Estimates, from a fitted model

For each compound: ML-estimated Debye temperature [K]; ML-estimated thermal conductivity [W/m·K]
TiCdSb2Pd2 is 240 2.3
SrCe2Sb2 is 200 1.9
ZrH4 is 570 14
Ce4NdIn4Ni15 is 280 2.0
CoB2C is 840 35
MgOs2 is 310 19
CrSiSe3 is 260 2.0
TbTlS2 (R-3m, rhombohedral) is 210 1.3